Machine-learning estimates, not calculations

{"formula": "film of Re(10-11) on Zr3O(10-11)", "xc": "ML-r²SCAN+rVV10", "ideal work of separation [J/m²]": 4.17}
{"formula": "film of ZrGe2(021) on TiAl(101)", "xc": "ML-r²SCAN+rVV10", "ideal work of separation [J/m²]": 2.81}
{"formula": "film of CaGe2O5(100) on AlP(110)", "xc": "ML-r²SCAN+rVV10", "ideal work of separation [J/m²]": 0.89}
{"formula": "film of Na2S(111) on LaOF(101)", "xc": "ML-r²SCAN+rVV10", "ideal work of separation [J/m²]": 0.44}
{"formula": "Im-3m Ta(110) on Cmc21 K2S3(100)", "xc": "ML-r²SCAN+rVV10", "remark": "this method failed a lab check: work of separation", "ideal work of separation [J/m²]": 3.26}
{"formula": "film of cubic ZnS(100) on CuBr(100)", "xc": "ML-r²SCAN+rVV10", "ideal work of separation [J/m²]": 1.49}
{"formula": "film of HoMg(100) on Fe2B(001)", "xc": "ML-r²SCAN+rVV10", "ideal work of separation [J/m²]": 3.98}
{"formula": "Pm-3m HfRu(110) on P-3m1 MgBr2(0001)", "xc": "ML-r²SCAN+rVV10", "remark": "this method failed a lab check: work of separation", "ideal work of separation [J/m²]": 0.3}
{"formula": "Al3Sc(111)–CoSi2(110) interface", "xc": "ML-r²SCAN+rVV10", "remark": "this method has passed no lab check, and failed one on pairs that react", "ideal work of separation [J/m²]": 2.78}
{"formula": "P6/mmm TaB2(0001) on Im-3m Li(100)", "xc": "ML-r²SCAN+rVV10", "ideal work of separation [J/m²]": 3.43}
{"formula": "Fm-3m La(100) on P4/mmm BaNb4O6(001)", "xc": "ML-r²SCAN+rVV10", "ideal work of separation [J/m²]": 2.48}
{"formula": "film of ThRh3(100) on Cu2ZnSiTe4(001)", "xc": "ML-r²SCAN+rVV10", "remark": "this method failed a lab check: work of separation", "ideal work of separation [J/m²]": 2.84}
{"formula": "Im-3m W(100) on Pnma ThS2(100)", "xc": "ML-r²SCAN+rVV10", "remark": "this method failed a lab check: work of separation", "ideal work of separation [J/m²]": 2.37}
{"formula": "film of NbIr(100) on ZnCN2(110)", "xc": "ML-r²SCAN+rVV10", "remark": "this method failed a lab check: work of separation", "ideal work of separation [J/m²]": 1.59}
{"formula": "film of RbAu(100) on Si3Ge(112) [diamond structure (110)]", "xc": "ML-r²SCAN+rVV10", "ideal work of separation [J/m²]": 1.54}
{"formula": "P-6m2 WC(10-10) on I23 Bi12GeO20(110)", "xc": "ML-r²SCAN+rVV10", "remark": "this method failed a lab check: work of separation", "ideal work of separation [J/m²]": 0.55}